{"formula": "SnZn3Te4", "sg": "C2/m", "case": "(101) surface", "xc": "an ML model of the study of adsorption in HSE06+D4 (starting from r²SCAN+rVV10's structures)", "E_ads(S) from HSE06+D4 [eV]": 0.3}
{"formula": "tetragonal InRhAsO(001) surface", "sg": "P4/nmm, no. 129", "xc": "an ML model of the study of adsorption in HSE06+D4 (starting from r²SCAN's structures)", "E_ads of OH (HSE06+D4) [eV]": 0.1}
{"formula": "Hf4Ru5Al", "sg": "P4/mmm", "case": "(001) surface", "xc": "an ML model of the study of adsorption in HSE06 (starting from r²SCAN's structures)", "HSE06 ΔE_ads(N) [eV]": -1.2}
{"formula": "Hf2MgIr", "sg": "Fm-3m", "case": "(111) surface", "xc": "an ML model of the study of adsorption in HSE06+D4 (starting from r²SCAN's structures)", "E_ads(H) from HSE06+D4 [eV]": -1.1}
{"formula": "orthorhombic intermetallic Zr2RhCu(021) surface", "sg": "Cmcm, no. 63", "xc": "ML-DFT (r2SCAN)", "DFT-r2SCAN NH3 adsorption energy [eV]": -1.1}
{"formula": "trigonal barium indium germanide (BaIn2Ge2)", "sg": "P-3m1, no. 164", "case": "(10-12) face", "xc": "ML-RPBE", "nitrogen adsorption energy calculated with the RPBE functional [eV]": 0.7}
{"formula": "tetragonal niobium germanide (Nb3Ge2)", "sg": "P4/mbm, no. 127", "case": "(211) face", "xc": "an ML model of the study of adsorption in HSE06+D4 (starting from r²SCAN+rVV10's structures)", "E_ads(O) from HSE06+D4 [eV]": -2.3}
{"formula": "tetragonal intermetallic PrMgSn(001) surface", "sg": "I4/mmm, no. 139", "xc": "ML-RPBE", "nitrogen adsorption energy calculated with the RPBE functional [eV]": 0.4}
{"formula": "cubic intermetallic RhCr2Mg(110) surface", "sg": "Fm-3m, no. 225", "xc": "ML-RPBE", "nitrogen adsorption energy calculated with the RPBE functional [eV]": -1.2}
{"formula": "triclinic Sr2MnOS3(11-1) surface", "sg": "P1, no. 1", "xc": "an ML model of the study of adsorption in HSE06 (starting from r²SCAN's structures)", "HSE06 ΔE_ads(H) [eV]": -0.7}
{"formula": "tetragonal intermetallic LiSc2Al3(001) surface", "sg": "P4/mmm, no. 123", "xc": "ML-RPBE", "hydrogen adsorption energy calculated with the RPBE functional [eV]": -0.4}
{"formula": "tetragonal hafnium platinum oxide (Hf2PtO6)", "sg": "P42/mnm, no. 136", "case": "(110) face", "xc": "an ML model of the study of adsorption in HSE06 (starting from r²SCAN's structures)", "HSE06 ΔE_ads(H) [eV]": -2.2}
{"formula": "rhombohedral intermetallic RuRh2Au9(0001) surface", "sg": "R-3m, no. 166", "xc": "ML-RPBE", "RPBE adsorption energy of OH [eV]": 1.3}
{"formula": "orthorhombic intermetallic LaIn2Al5(103) surface", "sg": "Immm, no. 71", "xc": "ML-RPBE", "hydrogen adsorption energy calculated with the RPBE functional [eV]": 0.0}
{"formula": "monoclinic potassium strontium tin phosphide (K4Sr2SnP4)", "sg": "Cc, no. 9", "case": "(101) face", "xc": "ML-RPBE", "RPBE adsorption energy of OH [eV]": -0.9}
{"formula": "tetragonal intermetallic Mg5Pt4Hg2(001) surface", "sg": "I4/mmm, no. 139", "xc": "ML-DFT (r2SCAN)", "adsorption energy E_ads of F at the r2SCAN level [eV]": 0.3}
{"formula": "tetragonal iridium telluride (IrTe5)", "sg": "P4/mmm, no. 123", "case": "(112) face", "xc": "ML-DFT (r2SCAN)", "DFT-r2SCAN CO adsorption energy [eV]": -1.1}
{"formula": "Dy4AlSb3", "sg": "I4/mmm", "case": "(112) surface", "xc": "ML-RPBE", "carbon adsorption energy calculated with the RPBE functional [eV]": 2.4}
{"formula": "hexagonal barium manganese oxide (BaMnO3)", "sg": "P63/mmc, no. 194", "case": "(10-10) face", "xc": "an ML model of the study of adsorption in HSE06+D4 (starting from r²SCAN's structures)", "E_ads of NH3 (HSE06+D4) [eV]": -0.8}
{"formula": "CaCu2Hf2", "sg": "I4/mmm", "case": "(100) surface", "xc": "an ML model of the study of adsorption in HSE06 (starting from r²SCAN's structures)", "HSE06 ΔE_ads(S) [eV]": -3.7}
{"formula": "trigonal hafnium zirconium carbide (HfZr2C3)", "sg": "P-3m1, no. 164", "case": "(10-12) face", "xc": "an ML model of the study of adsorption in HSE06+D4 (starting from r²SCAN's structures)", "E_ads of OH (HSE06+D4) [eV]": -0.2}
{"formula": "monoclinic Mn3Ti(PO4)4(31-3) surface", "sg": "Pm, no. 6", "xc": "ML-DFT (r2SCAN)", "adsorption energy E_ads of O at the r2SCAN level [eV]": 2.3}
{"formula": "monoclinic intermetallic Y4Co4Al(010) surface", "sg": "C2/m, no. 12", "xc": "ML-DFT (r2SCAN)", "adsorption energy E_ads of H at the r2SCAN level [eV]": -1.0}
{"formula": "TlAuS", "sg": "Cmcm", "case": "(110) surface", "xc": "an ML model of the study of adsorption in HSE06+D4 (starting from r²SCAN's structures)", "E_ads of OH (HSE06+D4) [eV]": 1.3}